Machine-learning estimates, not calculations

Compound & Theory & Remark & Work of separation [J/m²] \\
\hline
CsCl-type PrCd (111) covered by tetragonal CoSn2 (100) & estimated r2SCAN+rVV10 & - & 2.34 \\
zircon-type GdVO4 (100) covered by cubic HfO2 (111) & estimated r2SCAN+rVV10 & - & 1.46 \\
orthorhombic CaBr2 (010) covered by hexagonal VB2 (10-12) & estimated r2SCAN+rVV10 & this method failed a lab check: work of separation & 1.11 \\
cubic Mg2Ge (110) covered by tetragonal CoSn2 (110) & estimated r2SCAN+rVV10 & this method failed a lab check: work of separation & 1.45 \\
cubic Ir (110) covered by orthorhombic LaRh (010) & estimated r2SCAN+rVV10 & - & 3.92 \\
I4/mcm Ta2B(001) on Fm-3m BaO(100) & estimated r2SCAN+rVV10 & this method failed a lab check: work of separation & 1.39 \\
AlB2-type YbSi2 (11-21) covered by cubic VN (100) & estimated r2SCAN+rVV10 & - & 1.29 \\
rhombohedral PdCoO2 (01-15) covered by NaCl-type NdSb (100) & estimated r2SCAN+rVV10 & - & 2.44 \\